| Crystal | Symmetry | Method | Formation energy with spin-orbit coupling [eV/atom] |
|---|---|---|---|
| orthorhombic Zr2Sc2In7SiAu4 | Imma, orthorhombic | ML-r2SCAN meta-GGA | -0.46 |
| rhombohedral Mg2Ag7Co2 intermetallic | R-3, rhombohedral | ML-r2SCAN meta-GGA | 0.06 |
| rhombohedral Na4Y3Pu3Ag2S12 | R-3m, rhombohedral | ML-r2SCAN meta-GGA | -1.83 |
| rhombohedral Te2BiAs | R-3m, rhombohedral | ML-r2SCAN+rVV10 | 0.02 |